Estimates, from a fitted model

# ML-estimated refractive index; ML-estimated band gap E_g [eV]; ML-estimated formation enthalpy [eV/atom]; ML-estimated point of fusion [K]
CuK2Cl4H4S2 is 1.7 2.9 -1.0 475
ZnH2Br2O7 is 1.7 4.8 -0.48 520
CdCu2I4 is 2.3 2.8 -0.52 735
Mn0.98Fe0.01Sn0.194Ge0.776Sc0.04B2O6 is 1.8 3.8 -2.4 1381
Sc0.3TlTe2In0.7 (R-3m) is 3.7 0.73 -0.55 1037
Rb8CeO6 is 1.8 2.9 -1.8 1096
Ba0.97Sr0.03OAs0.08 is 2.0 3.3 -2.8 1897
Na2.75K0.25MnPCO7 is 1.6 4.8 -2.3 1128